Estimates for ideal, clean interfaces

cubic Ir(110)/cubic HfRu(111) stack
functional: ML-predicted r2SCAN+rVV10
work of separation per unit area: 5.91 J/m²

rhombohedral MoB2(10-14)/trigonal Sb2Te(0001) stack
functional: ML-predicted r2SCAN+rVV10
work of separation per unit area: 1.22 J/m²

orthorhombic Pd2B(010)/cubic BP(110) stack
functional: ML-predicted r2SCAN+rVV10
remark: this method failed a lab check: work of separation
work of separation per unit area: 2.49 J/m²

I4/mmm Ca4Sb2O(001) on R-3m CuCrO2(1-102)
functional: ML-predicted r2SCAN+rVV10
work of separation per unit area: 0.94 J/m²

hexagonal VB2(10-12)/tetragonal TaO2(100) stack
functional: ML-predicted r2SCAN+rVV10
work of separation per unit area: 1.98 J/m²

rhombohedral MoB2(10-14)/cubic Pd3Sn(100) stack
functional: ML-predicted r2SCAN+rVV10
work of separation per unit area: 3.5 J/m²

cubic CoSi2(111)/cubic YbHg(110) stack
functional: ML-predicted r2SCAN+rVV10
work of separation per unit area: 2.36 J/m²

tetragonal NbGa3(001)/orthorhombic KNbO3(010) stack
functional: ML-predicted r2SCAN+rVV10
remark: this method failed a lab check: work of separation
work of separation per unit area: 1.32 J/m²

Fd-3m YRh2(111) on P-3m1 SrMg2As2(0001)
functional: ML-predicted r2SCAN+rVV10
remark: this method failed a lab check: work of separation
work of separation per unit area: 2.08 J/m²

R-3m RbHoS2(0001) on P4/nmm LaOCl(001)
functional: ML-predicted r2SCAN+rVV10
work of separation per unit area: 0.19 J/m²

cubic InAs(100)/tetragonal CaHCl(001) stack
functional: ML-predicted r2SCAN+rVV10
work of separation per unit area: 0.21 J/m²

hexagonal NiAs(10-11)/tetragonal LuPO4(100) stack
functional: ML-predicted r2SCAN+rVV10
remark: this method failed a lab check: work of separation
work of separation per unit area: 0.7 J/m²